{"compound": "Si₁₇Se₁₀Te₇₃ glass", "method": "ML-HSE06", "remark": "a learned potential made the glass", "estimated E_gap (excl. tail states) [eV]": 1.5}
{"compound": "amorphous As64Ti36 oxynitride with 24% N", "method": "ML-r2SCAN", "remark": "a learned potential made the glass", "estimated band gap E_g including band-tail states [eV]": 2.0}
{"compound": "73SiO₂-27TiO₂ glass (mol%)", "method": "ML-r2SCAN", "remark": "a learned potential made the glass", "estimated band gap E_g including band-tail states [eV]": 3.6}
{"compound": "71SiO₂-23.2Al₂O₃-5.8Ta₂O₅ glass (mol%)", "method": "ML-r2SCAN", "remark": "a learned potential made the glass", "estimated band gap E_g including band-tail states [eV]": 4.1}
{"compound": "48La₂O₃-30Al₂O₃-22Ta₂O₅ glass (mol%)", "method": "ML-r2SCAN", "remark": "a learned potential made the glass", "estimated band gap E_g including band-tail states [eV]": 4.2}
{"compound": "amorphous Si13Ga9Se78", "method": "ML-HSE06", "remark": "a learned potential made the glass", "estimated E_gap (excl. tail states) [eV]": 2.2}
{"compound": "amorphous Ta50Si33Mg17 oxynitride with 33% N", "method": "ML-HSE06", "remark": "a learned potential made the glass", "estimated band gap E_g including band-tail states [eV]": 3.4}
{"compound": "Te₄₇Se₅₃ glass", "method": "ML-HSE06", "remark": "a learned potential made the glass", "estimated E_gap (excl. tail states) [eV]": 1.4}
{"compound": "Si₀.₇₃Al₀.₁₅Sc₀.₁₂O₁.₂₆₆N₀.₄ glass", "method": "ML-HSE06", "remark": "a learned potential made the glass", "estimated band gap E_g including band-tail states [eV]": 4.5}
{"compound": "Si₃₈Sb₂₆S₂₈Te₈ glass", "method": "ML-HSE06", "remark": "a learned potential made the glass", "estimated E_gap (excl. tail states) [eV]": 1.8}
{"compound": "amorphous Sb56Sc23Ti21 oxide", "method": "ML-HSE06", "remark": "a learned potential made the glass", "estimated band gap E_g including band-tail states [eV]": 4.0}
{"compound": "64.2SiO₂-32.1TiO₂-3.6Sc₂O₃ glass (mol%)", "method": "ML-r2SCAN", "remark": "a learned potential made the glass", "estimated band gap E_g including band-tail states [eV]": 3.3}
{"compound": "Si₀.₆₃Mg₀.₂₆Sc₀.₁₁O₁.₃₃₂N₀.₂₃₅ glass", "method": "ML-r2SCAN", "remark": "a learned potential made the glass", "estimated band gap E_g including band-tail states [eV]": 3.5}
{"compound": "amorphous Si53Mg47 oxynitride with 24% N", "method": "ML-HSE06", "remark": "a learned potential made the glass", "estimated band gap E_g including band-tail states [eV]": 4.3}
{"compound": "41.8Sc₂O₃-50.7SiO₂-7.5Y₂O₃ glass (mol%)", "method": "ML-HSE06", "remark": "a learned potential made the glass", "estimated band gap E_g including band-tail states [eV]": 5.5}
{"compound": "amorphous As49Ge11S40", "method": "ML-r2SCAN+D3", "remark": "a learned potential made the glass", "estimated E_gap (excl. tail states) [eV]": 1.7}